Estimates, from a fitted model

For each compound: ML-estimated band gap energy [eV]; ML-estimated characteristic Debye temperature [K]
As$_3$BIn$_2$O$_{12}$, 4.2 365
HS$_2$Ta, 2.7 288
ZrTi$_{0.95}$Te$_{0.05}$O$_4$, 3.5 571
RuS$_4$Sn (No. 194), 1.1 279
As$_2$SeTe$_2$, 0.73 198
CuIn$_2$K$_3$Se$_{12}$, 1.7 169
Rb5Ga(PSe3)4, 2.2 146
tellurium dichloride (No. 47), 2.3 151